{"compound": "K2MnSb2O7", "space_group": "P21/c", "method": "ML-HSE06", "estimated band-gap energy [eV]": 2.1}
{"compound": "orthorhombic V2AlMnFrF10", "space_group": "Imma", "method": "ML-HSE06", "estimated band-gap energy [eV]": 3.3}
{"compound": "tetragonal BeCd3Te4", "space_group": "I-42m", "method": "ML-HSE06+D3", "estimated band-gap energy [eV]": 2.1}
{"compound": "triclinic KI2F7", "space_group": "P-1", "method": "ML-HSE06", "estimated band-gap energy [eV]": 4.5}
{"compound": "BaSr3Fe2Ti2O12", "space_group": "P4/mmm", "method": "ML-HSE06", "estimated band-gap energy [eV]": 0.0}
{"compound": "triclinic C30H28N2O4S4", "space_group": "P-1", "method": "ML-HSE06", "estimated band-gap energy [eV]": 2.2}
{"compound": "tetragonal TaInSr3O7", "space_group": "I4mm", "method": "ML-HSE06", "estimated band-gap energy [eV]": 3.8}
{"compound": "MgV4O4(PO4)4", "space_group": "P-1", "method": "ML-HSE06", "estimated band-gap energy [eV]": 2.5}